Surrogate-model predictions

When Pm-3m ThRh3(100) on P42/mnm CrO2(100) is calculated with surrogate r²SCAN+rVV10, the work per unit area to separate the interface into two free surfaces is 2.5 J/m².
We ran surrogate r²SCAN+rVV10 on P21/m Nb2Se3(10-1) on P63/m Ti3Se4(10-10) and found that its work per unit area to separate the interface into two free surfaces is 1.6 J/m².
We ran surrogate r²SCAN+rVV10 on the FeB-type TiSi(210)–Al(111) interface (remark: this method has passed no lab check, and failed one on pairs that react) and found that its reversible work per unit area to separate the interface into two free surfaces is 2.1 J/m².
We ran surrogate r²SCAN+rVV10 on cubic Pb(110) with a hexagonal NiSb(0001) overlayer and found that its work per unit area to separate the interface into two free surfaces is 2.3 J/m².
We ran surrogate r²SCAN+rVV10 on orthorhombic Pd3S(111) with a tetragonal CoPt(100) overlayer and found that its work per unit area to separate the interface into two free surfaces is 3.4 J/m².
When cubic CsF(100) with a hexagonal InN(11-20) overlayer is calculated with surrogate r²SCAN+rVV10, the work per unit area to separate the interface into two free surfaces is 0.8 J/m².
When I-42d ZnGeP2(100) on R-3m KPrO2(10-14) is calculated with surrogate r²SCAN+rVV10, the work per unit area to separate the interface into two free surfaces is 0.8 J/m².
When cubic YMg(110) with an orthorhombic ZrGe2(021) overlayer is calculated with surrogate r²SCAN+rVV10, the work per unit area to separate the interface into two free surfaces is 2.7 J/m².
When cubic LaTe(100) with a cubic Mo(110) overlayer is calculated with surrogate r²SCAN+rVV10, the work per unit area to separate the interface into two free surfaces is 2 J/m².
When tetragonal LaOF(100) with a cubic HfN(100) overlayer is calculated with surrogate r²SCAN+rVV10 (remark: this method failed a lab check: work of separation), the work per unit area to separate the interface into two free surfaces is 1.2 J/m².
When Fm-3m TiN(100) on Pm-3n Mo3Si(100) is calculated with surrogate r²SCAN+rVV10, the work per unit area to separate the interface into two free surfaces is 2.5 J/m².
We ran surrogate r²SCAN+rVV10 on cubic ScPt3(111) with a cubic Au(111) overlayer and found that its work per unit area to separate the interface into two free surfaces is 3 J/m².